Properties predicted by machine learning (not first-principles results).

We ran ML-RPBE on the (111) surface of Sr2YCu2CoO7 (Fmmm) and found that its energy of hydrogen adsorption with the revised Perdew–Burke–Ernzerhof (RPBE) functional is -1.37 eV. We ran ML-RPBE on the (110) surface of Cd3As2 (Ia-3) and found that its energy of oxygen adsorption with the revised Perdew–Burke–Ernzerhof (RPBE) functional is 1.26 eV. When a (114) slab of Er3Fe2GaGe2 (erbium iron gallium germanide) (Cmcm, orthorhombic) is calculated with ML-r²SCAN, the r2SCAN-calculated adsorption energy E_ads for OH is -2.45 eV. When the (10-10) surface of TaAs (P63/mmc) is calculated with an ML model of the study of adsorption in HSE06+D4 (starting from r2SCAN+rVV10's structures), the adsorption energy of sulfur from HSE06 with the D4 dispersion correction is -2.15 eV. When a (11-20) slab of Cd4MgTe5 (cadmium magnesium telluride) (R3m, rhombohedral) is calculated with an ML model of the study of adsorption in HSE06+D4 (starting from r2SCAN+rVV10's structures), the adsorption energy of sulfur from HSE06 with the D4 dispersion correction is 0.32 eV. We ran an ML model of the study of adsorption in HSE06+D4 (starting from r2SCAN's structures) on a (001) slab of AcPt4Ag intermetallic (Cmmm, orthorhombic) and found that its adsorption energy of sulfur from HSE06 with the D4 dispersion correction is -2.33 eV. We ran ML-r²SCAN on a (11-24) slab of ZrIn2 intermetallic (P63/mmc, hexagonal) and found that its DFT-r2SCAN adsorption energy of atomic hydrogen is -0.63 eV. When a (111) slab of palladium (Fm-3m, cubic) is calculated with an ML model of the study of adsorption in HSE06 (starting from r2SCAN+rVV10's structures), the S adsorption energy (HSE06) is -1.72 eV. When a (100) slab of Fe3GaC (iron gallium carbide) (Pm-3m, cubic) is calculated with ML-RPBE, the energy of hydrogen adsorption with the revised Perdew–Burke–Ernzerhof (RPBE) functional is -0.27 eV. We ran an ML model of the study of adsorption in HSE06+D4 (starting from r2SCAN's structures) on a (001) slab of Rb4Ir4Pd4Ge3SiAs4 (P4mm, tetragonal) and found that its adsorption energy E_ads of OH calculated using HSE06 with the D4 dispersion correction is -0.48 eV. We ran ML-RPBE on the (100) surface of CsPt4Si4 (I422) and found that its energy of hydrogen adsorption with the revised Perdew–Burke–Ernzerhof (RPBE) functional is -0.39 eV. When the (11-20) surface of Sb3OTe3 (P63/m) is calculated with ML-RPBE, the energy of oxygen adsorption with the revised Perdew–Burke–Ernzerhof (RPBE) functional is 0.85 eV. We ran an ML model of the study of adsorption in HSE06+D4 (starting from r2SCAN's structures) on a (11-22) slab of Ta4Nb2Al9Ni3 intermetallic (P63/mmc, hexagonal) and found that its adsorption energy of chlorine from HSE06 with the D4 dispersion correction is -2.43 eV. We ran ML-RPBE on a (102) slab of La17Se24 (lanthanum selenide) (I-4, tetragonal) and found that its energy of nitrogen adsorption with the revised Perdew–Burke–Ernzerhof (RPBE) functional is -1.18 eV. When a (110) slab of copper gallium telluride (I-42d, tetragonal) is calculated with ML-r²SCAN, the r2SCAN-calculated adsorption energy E_ads for CO is -0.58 eV. When a (001) slab of Al8MnZn3 intermetallic (P4/mmm, tetragonal) is calculated with ML-RPBE, the energy of hydrogen adsorption with the revised Perdew–Burke–Ernzerhof (RPBE) functional is 0.09 eV. When a (001) slab of Sr10Ca5Co2Ge3N5 (P1, triclinic) is calculated with ML-RPBE, the energy of hydrogen adsorption with the revised Perdew–Burke–Ernzerhof (RPBE) functional is -0.68 eV. When a (031) slab of CaLaCu4 intermetallic (Imm2, orthorhombic) is calculated with ML-RPBE, the ΔE_N2* (RPBE) is -0.72 eV. When a (310) slab of Sc8CuGa2 intermetallic (C2/m, monoclinic) is calculated with ML-RPBE, the ΔE_CO* (RPBE) is -2.98 eV. When the (001) surface of Rh6Au2Zn6Te (P-4m2) is calculated with an ML model of the study of adsorption in HSE06+D4 (starting from r2SCAN's structures), the adsorption energy of sulfur from HSE06 with the D4 dispersion correction is -0.80 eV. We ran an ML model of the study of adsorption in HSE06+D4 (starting from r2SCAN's structures) on a (110) slab of LuGa4As3O15 (P-4b2, tetragonal) and found that its adsorption energy of fluorine from HSE06 with the D4 dispersion correction is 1.10 eV. When a (121) slab of Cu4Ge (copper germanide) (I4/m, tetragonal) is calculated with ML-RPBE, the ΔE_OH* (RPBE) is 0.32 eV. We ran ML-RPBE on a (010) slab of Ba2Pd5Sn3 intermetallic (Ibam, orthorhombic) and found that its ΔE_CO* (RPBE) is -1.00 eV. When a (110) slab of LaNiAl2 intermetallic (Cmcm, orthorhombic) is calculated with an ML model of the study of adsorption in HSE06+D4 (starting from r2SCAN's structures), the adsorption energy of sulfur from HSE06 with the D4 dispersion correction is -3.09 eV. When the (01-11) surface of Ti2Mg3 (P-3m1) is calculated with ML-RPBE, the energy of nitrogen adsorption with the revised Perdew–Burke–Ernzerhof (RPBE) functional is -2.13 eV. When a (1-20) slab of Nb8ClGe7As8 (P-1, triclinic) is calculated with ML-r²SCAN, the DFT-r2SCAN adsorption energy of atomic hydrogen is -0.30 eV. When a (10-14) slab of Y3Ni7B2 (yttrium nickel boride) (R-3m, rhombohedral) is calculated with ML-r²SCAN, the DFT-r2SCAN adsorption energy of atomic hydrogen is -0.97 eV. We ran ML-RPBE on a (131) slab of MnWC3 (manganese tungsten carbide) (Cmcm, orthorhombic) and found that its energy of carbon adsorption with the revised Perdew–Burke–Ernzerhof (RPBE) functional is 2.46 eV. We ran ML-RPBE on a (130) slab of NdMg5Ru intermetallic (Cmcm, orthorhombic) and found that its ΔE_OH* (RPBE) is -1.66 eV. We ran ML-RPBE on a (110) slab of Ca5Rh4Ge10 (calcium rhodium germanide) (P4/mbm, tetragonal) and found that its energy of carbon adsorption with the revised Perdew–Burke–Ernzerhof (RPBE) functional is 2.78 eV. When a (100) slab of YAuSb (yttrium gold antimonide) (F-43m, cubic) is calculated with ML-RPBE, the energy of hydrogen adsorption with the revised Perdew–Burke–Ernzerhof (RPBE) functional is -0.02 eV. We ran an ML model of the study of adsorption in HSE06+D4 (starting from r2SCAN's structures) on a (0001) slab of cobalt dioxide (P-3m1, trigonal) and found that its adsorption energy of hydrogen from HSE06 with the D4 dispersion correction is -1.31 eV.